# Estimates from a network trained on simulations for possibly hypothetical materials

Crystal; Space group; Method; Remark; Highest zone-center phonon frequency [cm-1]
Co1 Ge1 Nb1 O6; P-31c; ML-r²SCAN+U; without LO-TO splitting; 789
Ba2 Bi1 S3; Pnma; ML-r²SCAN+rVV10; without LO-TO splitting; 286
Ba3 C3 Ir1 N3; P6_3/m; ML-DFT (r2SCAN); without LO-TO splitting; 1831
Mn1 Mo2 O8; P-1; ML-r²SCAN+U+rVV10; without LO-TO splitting; 977
La3Al2Ga3O12; Ia-3d; ML-DFT (r2SCAN); without LO-TO splitting; 727
Co1 Fe1 O4 Pb1; Imma; ML-r²SCAN+U; without LO-TO splitting; 629
Be1 Cu2 O4 Si1; I-42m; ML-r²SCAN+U; without LO-TO splitting; 927
Ba2PbSb2O6; P21; ML-r²SCAN+U; without LO-TO splitting; 696